Surrogate-model predictions

ML-predicted hybrid DFT (HSE06) run on 4H-SiC in P63mc, nearest-neighbor Mg_{Si}–B_{Si} pair (remark: shallow levels aren't counted) finished: (0/+1) defect level above the top of the valence band = 0.13 eV
estimated hybrid DFT (HSE06) run on zinc-blende GaP in F-43m, F on P's site next to interstitial Li (remark: shallow levels aren't counted) finished: (+2/+3) defect level above the top of the valence band = 0.51 eV